# Learned estimates of DFT results for possibly hypothetical materials (not first-principles results)

With ML-HSE06, we obtain for LaTb₃O₆ (P2₁/c) (remark: 4f levels left out) an estimated electronic band gap of 5.80 eV.
Calculations on CsK₅YMnO₇ (Imm2) with ML-HSE06 yield an estimated electronic band gap of 3.06 eV.
Calculations on Ba₂CuSi₄AgClO₁₂ (P1̄) with ML-HSE06 yield an estimated electronic band gap of 1.90 eV.
Calculations on Tl₃GeU₂S₆ (C2/m) with ML-HSE06 yield an estimated electronic band gap of 1.72 eV.
Calculations on Pb₄ZrTiO₁₂ (P2₁/c) with ML-HSE06 yield an estimated electronic band gap of 1.95 eV.
Calculations on Rb₃Y₂InO₆ (C2/m) with ML-HSE06 yield an estimated electronic band gap of 4.55 eV.
Calculations on ZnGa₃Sb₄ (I4̄2m) with ML-HSE06 yield an estimated electronic band gap of 0.00 eV.
With ML-HSE06, we obtain for Sb₂Sn₃Te₂S₄ (R3̄m) an estimated electronic band gap of 0.28 eV.
Calculations on Hf₂AtI₃Cl₄ (Cmmm) with ML-HSE06 yield an estimated electronic band gap of 2.67 eV.
Calculations on LiAuS (Pnma) with ML-HSE06 yield an estimated electronic band gap of 2.41 eV.
With ML-HSE06, we obtain for CsLaNb₂O₇ (Pmc2₁) an estimated electronic band gap of 3.75 eV.
With ML-HSE06, we obtain for BiY3Se6 (R-3) an estimated electronic band gap of 2.52 eV.
With ML-HSE06, we obtain for Ba₃HfTe₂F₆ (P3̄m1) an estimated electronic band gap of 2.78 eV.
With ML-HSE06, we obtain for LaTiTl₃O₆ (Pmma) an estimated electronic band gap of 1.66 eV.
With ML-G0W0 with spin-orbit coupling, we obtain for MgCd₃Po₄ (P4̄3m) an estimated electronic band gap of 0.60 eV.
With ML-DD-r2SCANH with spin-orbit coupling, we obtain for CdAl₂Se₄ (P4̄2m) an estimated electronic band gap of 3.35 eV.
With ML-HSE06, we obtain for Ba₄Sn₃VO₁₂ (I4/mmm) an estimated electronic band gap of 2.94 eV.
With ML-HSEsol, we obtain for Si₈Ge₁₉ (P1) an estimated electronic band gap of 0.97 eV.
With ML-HSE06, we obtain for Ba₉Sb₂Te₆ (P2₁) an estimated electronic band gap of 1.62 eV.
Calculations on CaPrInTiO₆ (R3) with ML-HSE06 (remark: 4f levels left out) yield an estimated electronic band gap of 5.15 eV.
Calculations on Li2YSmS4 (P2/m) with ML-HSE06 (remark: 4f levels left out) yield an estimated electronic band gap of 2.67 eV.
With ML-HSE06, we obtain for Ba₃Na₄HgF₁₂ (R3̄) an estimated electronic band gap of 5.49 eV.
Calculations on Ge2SeS (P21/m) with ML-HSE06 with spin-orbit coupling yield an estimated electronic band gap of 1.41 eV.
With ML-HSE06, we obtain for KH2PO3Se (Cm) an estimated electronic band gap of 5.14 eV.
With ML-HSE06, we obtain for Al₃IrO₆ (R3̄) an estimated electronic band gap of 4.38 eV.
With ML-HSE06, we obtain for Ca11As4S5 (P-1) an estimated electronic band gap of 1.65 eV.
With ML-HSE06, we obtain for Lu₂NiTe₄ (C2/m) an estimated electronic band gap of 0.66 eV.
With ML-HSE06, we obtain for NaPdVO₄ (P4₁22) an estimated electronic band gap of 2.69 eV.
With ML-HSE06, we obtain for SrRhWO₆ (P3̄1c) an estimated electronic band gap of 1.48 eV.
Calculations on Ba₂Sb₆O₁₅(TeO₃)₂ (C2/m) with ML-GW (G₀W₀@r2SCAN) yield an estimated electronic band gap of 4.57 eV.
With ML-HSE06, we obtain for AgAlP2S6 (P-1) an estimated electronic band gap of 3.02 eV.
With ML-HSE06, we obtain for TmPS₄ (P2₁/c) (remark: 4f levels left out) an estimated electronic band gap of 3.19 eV.